Q: What does ML-DFT (r2SCAN) give for Zr2Nb3Co4CuGe5 (R3m, rhombohedral) (temperature: 300)?
A: The lattice contribution to the thermal conductivity at 300 K (directional average, single isotope per element, r2SCAN + BTE) is 15.8 W/(m K).

Q: What does ML-DFT (r2SCAN) give for CuLaTeSe (Cc, monoclinic)?
A: The lattice contribution to the thermal conductivity at 300 K (directional average, single isotope per element, r2SCAN + BTE) is 1.55 W/(m K).